Approximate values: calculated results with some random noise added.

According to approximate r²SCAN, the segregation energy at the deepest site for gold containing dissolved sodium at 400 kelvin equals about -0.36 eV.
Applied to the (Ta(Zr) + V(Zr)) complex in monoclinic ZrO2 (No. 14) (remark: the host may rearrange around Ta_Zr–v_Zr(0); the host may rearrange around v_Zr(0); v_Zr can rearrange into a lower defect), approximate HSE gives the binding energy (positive if they attract) (between neutral defects) as 3.0 eV.
The approximate r²SCAN data give the migration barrier (along [0 1 0]) for molybdenum diffusing interstitially in Ga2 O3 (No. 12, β-phase, q = +2, unpaired electrons: 2) (remark: In r2SCAN a form with the displaced host atom further from the guest, or the host further rearranged, lies up to 0.3 eV below the lowest compact form) as about 1.44 eV.
The metastable transition level above valence band (+2/+1) obtained with approximate PBE0 for the (S(O) + F(i)) complex in alpha-quartz SiO2 (No. 154) is 0.3 eV.
Approximate r2SCAN+rVV10 with HSE06 band edges | monoclinic Nb2Se3(10-1) on hexagonal CdS(10-10) (remark: this method failed a lab check: a barrier's change between two metals on one substrate) | hole barrier | about 1.3 eV
The approximate r²SCAN number for the segregation energy at the deepest site of ruthenium containing dissolved technetium at 600 kelvin is -0.21 eV.
